# Learned estimates of DFT results for materials that may not exist (not calculations)

crystal & symmetry & method & estimated band gap [eV] \\
\hline
O4 Pd1 Zn2 & P4122 & ML-r2SCAN+rVV10 & 1.4 \\
Ag1 Cu2 Pt1 & Cmmm & ML-DFT (r2SCAN) & 0.0 \\
TlAgSe2 & I-42d & ML-r2SCAN+rVV10 & 0.0 \\
Al1 Cd1 Gd3 S7 & P63 & ML-DFT (r2SCAN) & 2.5 \\